Output of a DFT surrogate for materials that may not exist:

Compound, Space group, Theory, Modulus of rigidity (G) [GPa]
monoclinic Ce6Tl2H15F15, No. 10, ML-r²SCAN+U, 26.4